Machine-learning estimates, not calculations

Compound & Space group & System & Theory & Remark & Result \\
\hline
rock-salt MgO & - & nearest-neighbor V_Mg–Ca_Mg pair & ML-estimated HSE & - & binding energy Eb (isolated defects minus complex) for EF at the VBM 0.59 eV \\
monoclinic HfO2 & P21/c & Al on Hf's site next to Mo on Hf's site & ML-predicted HSE & - & binding energy Eb (isolated defects minus complex) for Al_Hf⁻¹ + Mo_Hf⁻¹ -> (Al_Hf–Mo_Hf)⁻² -0.11 eV \\
wurtzite AlN & P63mc & As on N's site next to Fe on Al's site & ML-estimated HSE & - & binding energy Eb (isolated defects minus complex) for As_N⁺² + Fe_Al⁰ -> (As_N–Fe_Al)⁺² 1.22 eV \\
ZrSiO4 & I41/amd & Ga migration by the interstitial mechanism, zircon-type, charge +1 & ML-predicted r²SCAN & - & migration barrier 0.21 eV \\
diamond cubic Si & Fd-3m & vanadium interstitial adjacent to a N interstitial & estimated HSE & shallow levels aren't counted & (+1/0) thermodynamic transition level above the valence band edge 0.7 eV \\
zinc-blende ZnS & - & nearest-neighbor Si_Zn–S_Zn pair & ML-HSE & - & binding energy Eb (isolated defects minus complex) for neutral defects 2.13 eV \\
diamond-cubic Ge & - & nearest-neighbor Te_Ge–P_Ge pair & surrogate HSE & - & binding energy Eb (isolated defects minus complex) for neutral defects 0.33 eV \\
Cu2O & Pn-3m & vacancy of O next to interstitial vanadium (V, which isn't a vacancy) & ML-HSE & shallow levels aren't counted & (+2/+1) thermodynamic transition level above the valence band edge 1 eV \\
diamond (C) & - & nearest-neighbor N_i–K_i pair & ML-HSE & shallow levels aren't counted & (+2/+1) thermodynamic transition level above the valence band edge 0.08 eV \\
monoclinic HfZrO4 & Pc & nearest-neighbor N_O–Be_Hf pair, alloy in an ordered configuration & ML-predicted HSE & shallow levels aren't counted & acceptor ionization energy (0/−1) 2.69 eV \\
hafnon (HfSiO4) & - & nearest-neighbor Ni_Si–La_Hf pair & surrogate HSE & - & binding energy Eb (isolated defects minus complex) for EF at midgap -0.43 eV \\
theta-Al2O3 & - & nearest-neighbor Cd_Al–C_O pair & ML-HSE & - & binding energy Eb (isolated defects minus complex) for C_O⁰ + Cd_Al⁻¹ -> (C_O–Cd_Al)⁻¹ 0.21 eV \\
monoclinic ZrO2 & P2_1/c & nearest-neighbor Ge_Zr–B_Zr pair & surrogate HSE & - & binding energy Eb (isolated defects minus complex) for B_Zr⁺¹ + Ge_Zr⁺¹ -> (B_Zr–Ge_Zr)⁺² 0.73 eV \\
monoclinic InGaZnO4 & P2/m & nearest-neighbor Sn_In–Re_In pair, alloy in an ordered configuration & ML-HSE & - & binding energy Eb (isolated defects minus complex) for Re_In⁺² + Sn_In⁺¹ -> (Re_In–Sn_In)⁺³ -0.6 eV \\
4H-SiC & P63mc & Sb on C's site next to Ti on Si's site & ML-HSE & shallow levels aren't counted & donor ionization energy (+1/0) 0.75 eV \\
WSe2 & P63/mmc & As migration by the interstitial mechanism, bulk 2H, charge +3 & ML-r²SCAN & - & migration barrier 1.52 eV \\